Estimates, from a fitted model

Columns: ML-estimated thermal conductivity k [W/(m K)]; ML-estimated formation enthalpy per atom [eV/atom]; ML-estimated bulk modulus B [GPa]
ErCu4Al3O10, 3.22 -2.33 170
triclinic tantalum vanadium oxide (Ta2V4O15) [P-1], 3.99 -2.57 61
tetragonal cesium sodium sulfide (CsNa5S3) [P42/mnm], 1.85 -1.28 26
trigonal Eu2H3I [P-3m1], 2.67 -1.05 28
AgLaSeO, 1.76 -2.19 73
potassium aluminum antimonide (KAlSb2), 1.93 -0.42 26
Zn2Mo3C0.6N0.4, 11.9 -0.14 200
barium sodium zinc arsenide (BaNaZn6As5), 1.24 -0.51 52
Rb2P2O4, 1.74 -2.19 24
rubidium gallium telluride (RbGaTe2), 1.16 -0.83 18
gadolinium manganese niobium oxide (Gd3MnNbO8), 1.39 -3.33 150
Cu3SbTe3, 1.20 -0.14 35
cubic cobalt chloride (CoCl) [F-43m], 4.89 -0.70 34
lithium calcium indium selenide (LiCa3InSe5), 1.20 -1.71 47
Ti5NiSb3, 5.3 -0.62 110
SrMgP2, 2.57 -1.00 55